Predictions of a model fitted to DFT for materials that may not exist

[ML-r2SCAN+rVV10] triclinic ordered Si0.125Ge0.875MoS2Cl4 in P-1: electron band mass = 11.6 m_e
[ML-r²SCAN] Ag4CeSc3S8 in R-3m: electron band mass = 1.19 m_e
[ML-r2SCAN+rVV10] HoGaBr6 in Amm2: electron band mass = 0.92 m_e
[ML-r2SCAN+rVV10] monoclinic C7H7AgO3S in P2_1/c: electron band mass = 3.1 m_e
[ML-r2SCAN+rVV10] monoclinic PbGe6O14 in C2/m: electron band mass = 0.273 m_e
[ML-r2SCAN+rVV10] monoclinic H4O5S in P2_1/c: electron band mass = 0.55 m_e
[ML-r2SCAN+rVV10] Fr2RbYCl6 in Fm-3m: electron band mass = 0.71 m_e
[ML-r²SCAN] tetragonal Y2BaF8 in P4/mmm: electron band mass = 0.77 m_e
[ML-r2SCAN+U] rhombohedral CuSiF6 in R-3: electron band mass = 18.9 m_e
[ML-r2SCAN+U] orthorhombic VAlKF6 in Imma: electron band mass = 0.60 m_e
[ML-r2SCAN+rVV10] rhombohedral UMgBa3S6 in R-3c: electron band mass = 9.1 m_e
[ML-r²SCAN] monoclinic ScRb3O3 in C2/m: electron band mass = 0.51 m_e
[ML-r2SCAN+U] monoclinic VPtO4 in Pc: electron band mass = 2.23 m_e
[ML-r²SCAN] monoclinic RuLaCl7 in P2_1/c: electron band mass = 21.8 m_e
[ML-r2SCAN+rVV10] rhombohedral AuKCl2 in R-3m: electron band mass = 0.70 m_e
[ML-r²SCAN] AgBiF4 in P21/c: electron band mass = 1.24 m_e